Task: estimate the ML-r2SCAN, quasi-harmonic to first order result for Mn5Pt24 in I-43m.
Answer: mean linear thermal expansion at 300 K by r2SCAN 10 10⁻⁶/K

Q: What does ML-r2SCAN give for Na4Li2Pr15Rh3 in P31m?
A: The plasma frequency is 1.4 eV.

Q: What does ML-DD-RSH-CAM give for Fe on Zn's site in ZnCN2 in I-42d (remark: further charges may be stable)?
A: The transition level above valence band (0/-1) is 5.2 eV.

Q: What does ML-r2SCAN+U give for Na2CuVCl6(100) surface in C2/m (from the bulk band edges)?
A: The ionization energy is 5.8 eV.